# Values estimated by a neural network

We ran ML-r2SCAN+rVV10 on tetragonal RbMgNpS4 (I4mm) and found that its electron mass (in the ab plane) is 3.6 m_e.
We ran ML-r2SCAN+rVV10 on trigonal SiMo3Se4S4 (P3m1) and found that its electron mass (in the ab plane) is 0.47 m_e.